Neural-network predictions for materials that may not exist

With ML-r²SCAN+rVV10 with HSE06 band edges, we obtain for Fe(110) bonded to SrSnO3(001) an electron Schottky barrier of -0.03 eV.